{"compound": "V(110) on LaPO4(001) (monazite structure)", "method": "ML-r²SCAN+rVV10", "remark": "this method failed a lab check", "W_sep [J m-2]": 1.5}
{"compound": "SrO(001) with a Cu₃Au(111) overlayer", "method": "ML-r²SCAN+rVV10", "remark": "this method failed a lab check", "W_sep [J m-2]": 0.9}
{"compound": "Ta₃N₅(011) with a Pb(111) overlayer", "method": "ML-r²SCAN+rVV10", "remark": "this method failed a lab check", "W_sep [J m-2]": 0.6}
{"compound": "zinc blende-structured SiC(110) with a Co(0001) overlayer", "method": "ML-r²SCAN+rVV10", "remark": "this method failed a lab check", "W_sep [J m-2]": 3.5}